Estimated by a model fitted to DFT

According to ML-predicted r2SCAN+rVV10, Im-3m Mo(110) on I-42d CuInS2(101) (remark: this method failed a lab check: work of separation) has a work of separation of 2.7 J/m².
According to ML-predicted r2SCAN+rVV10, rhombohedral NiS (112̄0) with a hexagonal ScB₂ (101̄1) overlayer has a work of separation of 2.4 J/m².
At the ML-predicted r2SCAN+rVV10 level, A15 Nb₃Te (111) with an orthorhombic FeAl₆ (001) overlayer shows a work of separation of 3.8 J/m².
According to ML-predicted r2SCAN+rVV10, β-KBiS₂ (101̄4) with a tetragonal CuInSe₂ (110) overlayer has a work of separation of 0.5 J/m².